Wherever a method is named below, the value is a machine-learned estimate of what it would give, not a calculation or measurement. Some random noise has been added.

As for the Be_Si-Vac_Si associate in zinc-blende SiGe (atomically ordered alloy), the E_bind (positive if bound) for neutral defects with ML-predicted HSE comes out at about 0.8 eV.
As for a carbon–phosphorus defect pair ($\mathrm{C_{i}}$–$\mathrm{P_{B}}$) in zinc blende boron nitride, the pairing energy for neutral defects (positive means attraction) with ML-predicted HSE comes out at 2.64 eV.
According to ML-predicted HSE, the pairing energy for neutral pair from neutral constituents (energy cost of separating the pair) for the complex formed by a H-for-S substitution and Nb in an interstitial position in molybdenite (MoS2) (P63/mmc) equals about 1.5 eV.
Method: ML-predicted HSE; property: binding energy (positive if they attract) (between neutral defects); structure: Cl on O's site next to W on Zr's site in monoclinic ZrO2 (P21/c); value: 3.83 eV.
We report the ML-predicted r²SCAN impurity-modified work of separation for a layer of Ni (111) on a substrate of Hf-ended SrHfO₃ (010) (orthorhombic perovskite structure) with hydrogen at 0.25 monolayer coverage sandwiched between them (remark: not checked against measurements) as 0.8 J/m2.
